Estimates, from a fitted model

# ML-estimated fundamental band gap [electronvolts]; ML-estimated high-frequency dielectric constant; ML-estimated heat of formation [eV/atom]
As₂Ag | 0.76 16.3 0.01
H3O4 | 4.04 2.39 -0.32
MgCdSi | 0.62 16.8 -0.13
terbium disulfide (TbS₂) (Pa-3) | 2.03 8.3 -1.97
Te₀.₆WSe₁.₄ | 1.38 12.9 -0.47
YTiAg₁₁S₉ | 1.23 7.7 -0.52
Tb(AgTe)₃ | 0.60 10.8 -0.64
GdSmSe₃ | 1.43 8.5 -2.11
Rb₃Fe₂P₃S₁₂ | 1.93 4.39 -0.82
Rb₂Zn₂Se₃ | 2.98 4.47 -1.14
K8Si0.8Ge0.2S6 | 2.96 3.22 -1.34
B₆S₅I₂N₂ | 3.15 4.32 -0.53
Li₃Zn(BS₂)₅ | 3.24 4.39 -0.83
Sr₀.₁Ca₀.₉S (Fm-3m) | 4.38 4.49 -2.48
Ce₃Tm₃FeTe₁₀ | 0.41 11.5 -1.43
Li0.05Si0.95O2 | 8.40 2.29 -3.13
FeCo₀.₇₅B₀.₂₅O₃ | 1.71 6.3 -1.68
Li₀.₄₆Na₀.₅₄PSe₂ | 1.87 6.6 -0.61
HoCr₂O₄ | 2.60 4.74 -2.90
Na₀.₉₈GdTl₀.₀₂Se₂ | 2.90 5.8 -1.88
DyNa₂ClO₂ | 5.60 3.06 -2.76
Mg₀.₀₄TeHg₀.₉₆ (F-43m) | 0.16 13.2 -0.19
CsYBeSe₃ | 2.74 4.82 -1.64
FHoO₄W | 4.08 3.60 -3.09